These calculated values have been blurred a little, so none is exact.

We consider the ($\mathrm{Ga_{Zr}}$–$\mathrm{F_{O}}$) defect complex in monoclinic zirconium(IV) oxide (P2$_{1}$/c, No. 14), for which the approximate DFT-HSE06 binding energy (positive if they attract) (between neutral defects) is 4.9 eV.
Evaluating the metastable transition level below conduction band (+3/+2) for the ($\mathrm{F_{i}}$–$\mathrm{C_{i}}$) defect complex in 4H-carborundum (P6$_{3}$mc, No. 186) (remark: the host may rearrange around C_i–F_i(+3)) with approximate DFT-HSE06 gives 1.98 eV.
The approximate r²SCAN+rVV10 with HSE06 band edges number for the electron barrier from the lower sheet into the upper of a MgAl$_{2}$S$_{4}$/ZrSe$_{3}$ heterobilayer is about 1.58 eV.
The value we adopt for the approximate r²SCAN with HSE06 band edges electron barrier of the LaZn$_{4}$/GaSb (001) interface (remark: this method failed its lab check) is 0.3 eV.
Estimated hole barrier from the first layer into the second for Ca0.5Pb0.5Zr0.25Ge0.75O3/LaAl0.75Y0.25O3 on LaAl0.75Y0.25O3(001) (approximate dielectric-dependent hybrid + spin-orbit coupling): 0.93 eV.
The approximate DFT-HSE06 value of the binding energy (positive if they attract) (between neutral defects) for Hf on In's site next to interstitial F in InGaZnO4 (P2/m, an ordered alloy) (remark: Hf_In–F_i can rearrange into a lower defect; F_i can rearrange into a lower defect) is about 2.8 eV.
The approximate DFT-r2SCAN data give the transition level above valence band (0/-1) for the ($\mathrm{C_{O}}$–$\mathrm{Al_{Si}}$) defect complex in alpha-quartz silicon(IV) oxide (remark: Al_Si–C_O(0) has rearranged away from the named sites; Al_Si–C_O(-1) is lower with its parts further apart) as 3.0 eV.
For the binding energy (positive if they attract) (Fermi level at mid-gap) for the ($\mathrm{Zn_{Al}}$–$\mathrm{Ge_{Al}}$) defect complex in α-aluminum(III) oxide (R$\bar{3}$c, No. 167), the approximate DFT-HSE06 value is about 0.55 eV.
Method: approximate HSE06 + spin-orbit coupling; property: segregation energy from the bulk; structure: B substituting for Ge in atomic layer 1 (site 6, coordinated by 1 Ti, 1 Ge and 2 Si) in wide sample 6 of the interface between Si$_{0.5}$Ge$_{0.5}$ and amorphous Ti$_{0.50}$(Si,Ge)0.50; value: about 0.0 eV.
When the Sc$_{5}$Si$_{3}$/InGaAs$_{2}$ (110) interface (remark: this method failed its lab check) is treated with approximate r²SCAN with HSE06 band edges, the electron barrier is -0.23 eV.
Going by approximate DFT-r2SCAN, the segregation energy (from the interior of Si) for an interfacial B_Ge or B_Si defect in the Si$_{0.5}$Ge$_{0.5}$/Si(110) heterostructure (1.19×10¹⁴ atoms/cm²) (remark: the alloy is an ordered stand-in) should be -0.28 eV.
The approximate DFT-r2SCAN result for the top of the highest hop in which the guest moves of Ag migration by the vacancy mechanism in TiSi2 (Fddd, C54, on Ti's site, paired with a vacancy of Ti) is 1.2 eV.
According to approximate DFT-HSE06, the metastable transition level below conduction band (+1/0) for the ($\mathrm{H_{i}}$–$\mathrm{Y_{Ca}}$) defect complex in fluorite calcium difluoride equals 4.9 eV.
Approximate r²SCAN+rVV10 with HSE06 band edges | a PtTe$_{2}$/HfSSe heterobilayer (remark: unreliable, as it has next to no gap; this method failed a lab check: barrier for holes) | hole barrier from the lower sheet into the upper | -2.1 eV
